Neural-network predictions for real and hypothetical materials (not simulated directly)

According to ML-r2SCAN, orthorhombic Li₂FeZn₃ (space group Cmmm) has a bulk modulus of 65 GPa.